Machine-learning estimates, not calculations

| Compound | Symmetry | Case | Method | Result |
|---|---|---|---|---|
| 2H-WSe2 | - | Ag atom occupying a W site paired with Mo replacing a W atom | ML-HSE06 | binding energy (positive if they attract) (between neutral defects) -0.01 eV |
| hafnon, HfSiO4 | - | Sc at a site normally held by Si with the C interstitial as its nearest neighbour | surrogate HSE06 | binding energy at E_F = the valence band's top 1.2 eV |
| bixbyite In2O3 | - | Ca_In-Ge_In pair | ML-HSE06 | binding energy (positive if they attract) (Ca_In(0) + Ge_In(+1) → Ca_In–Ge_In(+1)) 0.4 eV |
| β-Ga2O3 | - | Ag atom occupying a Ga site next to a Ga interstitial | estimated HSE06 | binding energy (Fermi level at the conduction band's bottom) 2.17 eV |
| 4H-SiC | - | Be on Si's site next to N on Si's site | surrogate HSE06 | binding energy (positive if they attract) (Be_Si(-1) + N_Si(+1) → Be_Si–N_Si(0)) 0.97 eV |
| wurtzite ZnO | P63mc | S_O-Y_Zn pair | estimated HSE06 | binding energy (positive if they attract) (between neutral defects) -0.18 eV |
| zinc-blende GaAs | - | Fe interstitial next to Ta substituting for Ga | ML-HSE06 | fixed-charge binding energy for Ta_Ga(+1) + Fe_i(+1) → Ta_Ga–Fe_i(+2) 0.11 eV |
| silicon | - | S_Si-Cr_i complex | ML-predicted HSE06 | neutral-state association energy 1.4 eV |
| zinc-blende GaSb | - | nearest-neighbor pair of La on the Ga site and a Ca_Ga substitution | estimated HSE06 | binding energy evaluated at the valence band's top 0.02 eV |
| bulk 2H-WS2 | - | nearest-neighbour configuration of Ga occupying one W site and As occupying one W site | ML-predicted HSE06 | energy gain upon As_W(0) + Ga_W(0) → As_W–Ga_W(0) 0.22 eV |
| cubic GaP | - | W_Ga-V_Ga complex | surrogate HSE06 | binding energy (positive if they attract) (W_Ga(+1) + v_Ga(-1) → W_Ga–v_Ga(0)) 1.36 eV |
| monoclinic HfO2 | - | nearest-neighbour pair of an extra Na atom between lattice sites and Ta on the Hf sublattice | ML-estimated HSE06 | energy released by the reaction Ta_Hf(+1) + Na_i(+1) → Ta_Hf–Na_i(+2) -0.11 eV |
| rutile SnO2 | - | Nb_Sn-Ti_Sn pair | ML-HSE06 | defect-pair binding energy for Nb_Sn(+1) + Ti_Sn(+1) → Nb_Sn–Ti_Sn(+2) -0.08 eV |
| bulk hexagonal BN | - | F_N substitution next to niobium in place of one boron atom | estimated HSE06 | defect-pair binding energy for F_N(-1) + Nb_B(-1) → F_N–Nb_B(-2) 3.79 eV |
| Cu2O | Pn-3m | Zr_Cu-V_Cu pair | ML-HSE06 | binding energy with pair and constituents neutral 2.34 eV |
| monoclinic ZrO2 | P21/c | extra, interstitial Na atom beside Be at a Zr site | ML-HSE06 | binding energy (positive if they attract) (between neutral defects) 4.98 eV |
| diamond | - | substitutional Sc on the C sublattice next to a H interstitial | ML-estimated HSE06 | fixed-charge binding energy for Sc_C(-1) + H_i(-1) → Sc_C–H_i(-2) -0.76 eV |
| zircon-type ZrSiO4 | - | Ni on the Si sublattice paired with a single Cu atom replacing Zr at nearest-neighbour distance | estimated HSE06 | binding energy of the -4 complex -0.48 eV |
| fluorite CaF2 | - | Cl on the F sublattice directly beside a single Cl interstitial | ML-HSE06 | binding energy with pair and constituents neutral 0.61 eV |
| A-type La2O3 | - | Ta substituting for La in the first coordination shell of the Be interstitial | estimated HSE06 | complex binding energy, Ta_La(+1) + Be_i(0) → Ta_La–Be_i(+1) 0.64 eV |
| wurtzite GaN | - | Si substituting for N beside P on the N site | surrogate HSE06 | binding energy for all-neutral constituents 0.42 eV |
| tetragonal SrTiO3 | I4/mcm | single B atom replacing Ti immediately neighbouring a single Mn atom replacing Ti | ML-HSE06 | binding energy of the +1 complex 0.31 eV |
| alpha-quartz SiO2 | P3221 | Mg on Si's site next to Re on Si's site | ML-predicted HSE06 | binding energy with pair and constituents neutral 4.91 eV |
| beta-Si3N4 | P63/m | first-neighbour pair formed by substitutional La on the Si site and one Ti atom in place of a host Si atom | ML-estimated HSE06 | binding energy (positive if they attract) (La_Si(+1) + Ti_Si(0) → La_Si–Ti_Si(+1)) 0.54 eV |